1. orthorhombic BiCuSe₂ (#62): ML-GW (G₀W₀@r2SCAN) predicted band gap Eg 0.62 eV
2. monoclinic Cs₃H₇Pb₇Se₇Br₈Cl₂ (#12): ML-DFT-HSE06 predicted band gap Eg 2.60 eV
3. triclinic Sn₁₃H₉FP₄OS (#2): ML-DFT-HSE06 predicted band gap Eg 1.34 eV
4. monoclinic Sb₂O₃(TeO₃)₂ (#14): ML-DFT-HSE06 predicted band gap Eg 4.06 eV
5. monoclinic As₂S₃ (#13): ML-DFT-HSE06 predicted band gap Eg 2.53 eV
6. monoclinic YGa₂Fe₃GeRh (#10): ML-DFT-HSE06 predicted band gap Eg 0.00 eV
7. monoclinic Cs₃RbNa₂La₂Cl₁₂ (#11): ML-DFT-HSE06 predicted band gap Eg 6.11 eV
8. orthorhombic Ba₃GaSb₃ (#64): ML-DFT-HSE06 predicted band gap Eg 0.63 eV
9. monoclinic Ca₃Sr₂S₈ (#5): ML-DFT-HSE06 predicted band gap Eg 2.61 eV
10. orthorhombic SbNS₂Cl₆ (#71): ML-DFT-HSE06 predicted band gap Eg 2.58 eV
11. triclinic ErPS₄ (#2): ML-evGW0 (remark: 4f levels left out) predicted band gap Eg 3.95 eV
12. hexagonal Ag₈Te₁₀Se₃ (#182): ML-DFT-HSE06 predicted band gap Eg 0.00 eV
13. monoclinic Cs₂RaSbTe₃F₇ (#4): ML-DD-r2SCANH with spin-orbit coupling predicted band gap Eg 2.74 eV
14. triclinic Ba₂Mo₂O₄(OH)F₇ (#1): ML-DFT-HSE06 predicted band gap Eg 4.97 eV
15. monoclinic Ba₃CoRhO₆ (#15): ML-DFT-HSE06 predicted band gap Eg 1.56 eV
16. monoclinic Na₄MgSeO₆ (#5): ML-DFT-HSE06 predicted band gap Eg 3.91 eV